Machine-learning estimates, not calculations

Cmcm CaAg(010) on Immm Na2PtO2(010) was studied in ML-r2SCAN+rVV10 (remark: this method failed a lab check: work of separation), where its work per unit area to separate the interface into two free surfaces equals 1.13 J/m2.
the TaAs₂(201̄)/NdHg(100) interface was studied in ML-r2SCAN+rVV10, where its work per unit area to separate the interface into two free surfaces equals 2.74 J/m2.
I41/a BaMoO4(001) on P-4m2 Si3Ge(110) [diamond structure (100)] was studied in ML-r2SCAN+rVV10, where its work per unit area to separate the interface into two free surfaces equals 1.26 J/m2.
Within ML-r2SCAN+rVV10, the Ba₂OTe(001)/Bi₁₂SiO₂₀(100) interface is found to have a work per unit area to separate the interface into two free surfaces of 0.62 J/m2.
Within ML-r2SCAN+rVV10, the Ti(101̄0)/Ba₂MgWO₆(100) interface (remark: this method failed a lab check: work of separation) is found to have a work per unit area to separate the interface into two free surfaces of 3.41 J/m2.
P6/mmm YB2(11-20) on Fd-3m ZrMo2(100) was studied in ML-r2SCAN+rVV10, where its work per unit area to separate the interface into two free surfaces equals 3.82 J/m2.
Within ML-r2SCAN+rVV10, the TaAs(001)/Ru(0001) interface is found to have a work per unit area to separate the interface into two free surfaces of 5.78 J/m2.
I4/mcm Cr5B3(001) on Pm-3m Ni3Ge(100) was studied in ML-r2SCAN+rVV10, where its work per unit area to separate the interface into two free surfaces equals 6.5 J/m2.
the MnPt(110)/Cu₂S(100) interface was studied in ML-r2SCAN+rVV10 (remark: this method failed a lab check: work of separation), where its work per unit area to separate the interface into two free surfaces equals 1.88 J/m2.
Pnma Ni2Si(101) on P63/mmc Ru(10-10) was studied in ML-r2SCAN+rVV10, where its work per unit area to separate the interface into two free surfaces equals 4.89 J/m2.
Within ML-r2SCAN+rVV10, Pnma TiSi(110) on I-42m Zr3GeO8(001) (remark: this method failed a lab check: work of separation) is found to have a work per unit area to separate the interface into two free surfaces of 1.63 J/m2.
Within ML-r2SCAN+rVV10, the LaTe(100)/MoB(001) interface is found to have a work per unit area to separate the interface into two free surfaces of 2.07 J/m2.
Within ML-r2SCAN+rVV10, Pnma Ru4Si3(001) on Pm-3m BaSnO3(100) (remark: this method failed a lab check: work of separation) is found to have a work per unit area to separate the interface into two free surfaces of 2.02 J/m2.
the Pb(100)/Cr₅B₃(001) interface was studied in ML-r2SCAN+rVV10, where its work per unit area to separate the interface into two free surfaces equals 2.61 J/m2.
Within ML-r2SCAN+rVV10, the NiB(010)/Na₃OCl(110) interface (remark: this method failed a lab check: work of separation) is found to have a work per unit area to separate the interface into two free surfaces of 0.54 J/m2.
the Ti₂AlN(101̄0)/Mo₂GaC(101̄0) interface was studied in ML-r2SCAN+rVV10, where its work per unit area to separate the interface into two free surfaces equals 4.21 J/m2.
the ZrH₂(101)/Mo₃Si(100) interface was studied in ML-r2SCAN+rVV10, where its work per unit area to separate the interface into two free surfaces equals 2.82 J/m2.
the La₃TaO₇(110)/Li₂S(111) interface was studied in ML-r2SCAN+rVV10, where its work per unit area to separate the interface into two free surfaces equals 1.41 J/m2.
Within ML-r2SCAN+rVV10, the Pt₂Si(101)/NdZn(111) interface is found to have a work per unit area to separate the interface into two free surfaces of 3.23 J/m2.
Within ML-r2SCAN+rVV10, P4/mmm Ba2Nb5O9(001) on R-3m LiRhO2(10-14) (remark: this method failed a lab check: work of separation) is found to have a work per unit area to separate the interface into two free surfaces of 2.12 J/m2.
the IrGe(001)/NbPd₃(112) interface was studied in ML-r2SCAN+rVV10, where its work per unit area to separate the interface into two free surfaces equals 3.4 J/m2.
the PtGe₂(110)/Rb₂HgO₂(101) interface was studied in ML-r2SCAN+rVV10 (remark: this method failed a lab check: work of separation), where its work per unit area to separate the interface into two free surfaces equals 0.46 J/m2.
the Li₂Se(111)/InP(111)A interface was studied in ML-r2SCAN+rVV10, where its work per unit area to separate the interface into two free surfaces equals 0.7 J/m2.
Within ML-r2SCAN+rVV10, the Ca(111)/TaVO₅(010) interface (remark: this method failed a lab check: work of separation) is found to have a work per unit area to separate the interface into two free surfaces of 2.5 J/m2.